Calculated results with some random noise added

Formula; Space group; Case; Functional; Remark; Result
monoclinic HfO2; P21/c; Lu_Hf-Cu_i complex; approximate HSE06; -; binding energy in the neutral charge state 4.52 eV
HfZrO4; Pc; C_O substitutional defect and one N atom in place of a host O atom on neighbouring sites, an ordered alloy; approximate HSE06; a level of C_O–N_O may be missing; binding energy of the complex formed via C_O(0) + N_O(-1) → C_O–N_O(-1) 0.8 eV